## Y-doped Ta2O5 glass (19 cation % Y)
ML-r2SCAN+rVV10 results
remark: a learned potential made the glass
Young's modulus: 94 GPa

## orthorhombic WNi3CoZn3 (No. 65)
ML-DFT-r2SCAN results
formation energy: -0.06 eV/atom

## Hf-P-Ti-O glass (cation ratio Hf:P:Ti = 43:32:25)
ML-r2SCAN+rVV10 results
remark: a learned potential made the glass
formation energy: -3.22 eV/atom

## amorphous Si53Ta38Hf9 oxide
ML-DFT-r2SCAN results
remark: a learned potential made the glass
static dielectric constant: 8.3

## Bi dissolved in Ag at 700 K
ML-DFT-r2SCAN results
free energy of segregation to grain boundaries: -0.32 eV

## Ir (111)–α-In2Se3 monolayer (octahedral In down) interface
ML-r2SCAN+rVV10 with HSE06 band edges results
remark: this method failed a lab check
electron barrier: -0.28 eV

## La-Si-O glass (cation ratio La:Si = 62:38)
ML-DFT-r2SCAN results
remark: a learned potential made the glass
predicted gap with tail states: 4.40 eV

## Sr0.5Pb0.5SnO3/PbSnO3, strained to BaSnO3 (001)
an ML model of a dielectric-dependent hybrid+SOC results
remark: this method failed a lab check
hole barrier from the first layer into the second: -0.12 eV

## orthorhombic Rb2PtC4O4 (No. 63)
ML-DFT-HSE06 results
formation energy: -0.98 eV/atom

## (Si0.45Sn0.41Zr0.14)O2 glass
ML-r2SCAN+rVV10 results
remark: a learned potential made the glass
Young's modulus: 86 GPa

## monoclinic C18H38N4O7(001) surface (No. 5)
ML-r2SCAN+rVV10 results
surface energy: 0.15 J/m2

## orthorhombic GaSc2MgSe5 (No. 58)
ML-r2SCAN+rVV10 results
remark: without LO-TO splitting
highest zone-center phonon: 317 cm-1

## amorphous La66As23Ti11 oxide
ML-DFT-HSE06 results
remark: a learned potential made the glass
predicted gap with tail states: 4.88 eV

## Ca2C2Te (C2/m)
ML-DFT-r2SCAN results
shear modulus: 20.7 GPa

## hexagonal PdSc3Ge3Si2 (No. 189)
ML-DFT-r2SCAN results
plasma frequency: 3.72 eV

## cubic Co3Al3Nb2Sr7O23 (No. 225)
ML-DFT-HSE06 results
predicted band gap: 1.46 eV

## LaAl3Ge3 (R-3)
ML-DFT-r2SCAN results
formation energy: -0.39 eV/atom

## rhombohedral Ba3MnAl3O9 (No. 148)
ML-DFT-HSE06 results
predicted band gap: 2.96 eV

## triclinic C16H24O6 (No. 2)
ML-DFT-r2SCAN results
electronic permittivity by r2SCAN: 2.51

## triclinic HfZrO4 (110) [baddeleyite (110)] covered by rhombohedral Ni3Se2 (01-12)
ML-r2SCAN+rVV10 with HSE06 band edges results
remark: this method failed a lab check
electron barrier: 2.49 eV

## monoclinic ScLa2Rb3Se6 (No. 5)
ML-DFT-HSE06 results
predicted band gap: 2.87 eV

## LiRhCuSb (P21/m)
ML-DFT-r2SCAN results
plasma frequency: 5.33 eV

## SrVO3 on top of AlGaAs2 (001)
ML-DFT-r2SCAN results
interface energy: -1.60 J/m²

## cubic Hg3S2Cl2 (100)/hexagonal WSe2 (0001) stack
ML-r2SCAN+rVV10 results
remark: this method failed a lab check
work of separation: 0.29 J/m²